Surrogate-model predictions

C_{Al}–Mn_{i} in wurtzite AlN was studied in ML-predicted hybrid DFT (HSE06) (remark: shallow levels aren't counted), where its transition level above valence band (0/-1) equals 3.92 eV. Within surrogate hybrid DFT (HSE06), W_{Ce}–K_{i} in fluorite CeO2 (remark: shallow levels aren't counted) is found to have a transition level above valence band (+2/+1) of 2.95 eV.